# Predictions of a model fitted to DFT for known or invented materials (not simulated directly)

Compound; Space group; System; Functional; Remark; Result
In2Te2S; No. 109; -; ML-HSEsol; -; predicted band gap Eg 2.14 eV
PaIrS4; Cccm; -; ML-DFT-r2SCAN; -; predicted band gap Eg 0.81 eV
Rb2Ga2Te3S; C2; Rb vacancy; ML-DFT-HSE06; further charges may be stable; (−/0) defect level above the top of the valence band 0.26 eV
TiP5; No. 11; -; ML-DFT-r2SCAN; without LO-TO splitting; top zone-centre optical mode 478 cm^-1
tin selenide(011) surface; No. 62; -; ML-r²SCAN+D4; -; E_surf 0.29 J/m^2
PtIrS2; R-3m; -; ML-DFT-r2SCAN; -; Drude plasma energy ħΩ_p 4.13 eV
TaPd2Te3 in bilayer form; -; -; ML-r²SCAN+rVV10; this method failed a lab check; ideal work of separation 0.367 J/m^2
MgNi15Si8O32; No. 12; -; ML-r²SCAN+U; -; ΔHf -2.12 eV/atom